Please note that all values here are machine-learned estimates of the indicated method's results, not actual calculations or measurements. Some random noise has been added.

The ML-predicted HSE functional places the E_bind for neutral defects (isolated defects minus complex) for a Pd interstitial neighboring a P-on-O substitution in ceria (ceric oxide) at 3.16 eV.
In the case of a single manganese interstitial in the interfacial region of TiIr (relaxed from COD 1523519)/Si(001) (remark: an idealized interface), the segregation energy from ML-predicted r²SCAN is -2.6 eV.
Applied to tellurium on the Si sublattice at the Cr/Si(001) interface (remark: an idealized interface), ML-predicted r²SCAN gives the interface segregation energy (referenced to the dopant inside the semiconductor, negative if the best interface site attracts it) as -1.5 eV.
For the tin-on-Si substitution at the boundary between Si(111) and a film of Rh (fcc) (remark: an idealized interface), the interface segregation energy (referenced to the dopant inside the semiconductor, negative if the best interface site attracts it) at the ML-predicted r²SCAN level of theory is -0.1 eV.
In the case of a pair made of a substitutional Ru impurity and Ti at an interstitial site in Ge, the binding energy (positive if they attract) (between neutral defects) from ML-predicted HSE is about 2.01 eV.
At the ML-predicted HSE level, the trap binding energy (last interstitial only, all species neutral, positive if trapped) for the vacancy-centred SbV cluster in Ge (germanium) with the platinum interstitial attached is 3.24 eV.
The ML-predicted r²SCAN data give the segregation energy (final minus initial energy as the dopant leaves the semiconductor interior for the best interface site) for the Ru_i defect in the interfacial region of NbAl3 (D022)/Si(001) (remark: an idealized interface) as about -2.6 eV.
If you need the separation energy per unit area (after relaxation, impurity kept on the side that minimizes the energy) for Ag(001)/rutile-structured MgF2(100) with aluminum impurities at 3.6e14 cm⁻² between film and substrate (remark: this method failed a lab check: a work of adhesion's change between two substrates), ML-predicted r²SCAN+rVV10 gives 0.33 J m⁻².
With ML-predicted HSE, the binding energy (positive if they attract) (between neutral defects) for interstitial Pt next to interstitial Sc in zinc-blende SiGe (F-43m, an ordered alloy) is about 1.04 eV.
